Estimated by a model fitted to DFT

Fm-3m RbI(100) on P63mc CdSe(11-20)
functional: surrogate r²SCAN+rVV10
work of separation: 0.3 J/m²

CuZn(110) coating on scheelite-structured PbWO4(101)
functional: surrogate r²SCAN+rVV10
remark: this method failed a lab check: a work of adhesion's change between two substrates
work of separation: 0.5 J/m²

tetragonal PbTiO3(100)/cubic Li2Se(110) interface
functional: surrogate r²SCAN+rVV10
work of separation: 1 J/m²

NaCl-type LiI(110)/monoclinic ScTaO4(110) interface
functional: surrogate r²SCAN+rVV10
work of separation: 0.5 J/m²